# Learned estimates of DFT results for known or invented materials (not first-principles results)

MnPtMoO6 (C2/c)
functional: ML-r2SCAN+U
saturation magnetization: 0.31 T

Mn3Li2Ni3 (Immm)
functional: ML-r2SCAN
saturation magnetization: 0.18 T